# Properties predicted by machine learning for possibly hypothetical materials (not simulated directly)

Formula  Symmetry  Theory  Estimated minimum vertical gap between the valence and conduction bands [eV]
C13H12FNO  P21  ML-HSE06  4.47
Ag2BiInS4  Pmn21  ML-HSE06  2.06
SrSc2Si3O10  P21/m  ML-HSE06  6.99
CsAsH  P1  ML-r2SCAN+rVV10  1.60
Zn2LaPN4  I-4  ML-r2SCAN  2.94
KZnO  Immm  ML-HSE06  2.20
Ag5Ta2F12  C2/m  ML-r2SCAN  0.63
ordered Hf0.25Ti0.75O2  P-4m2  ML-r2SCAN+U  3.06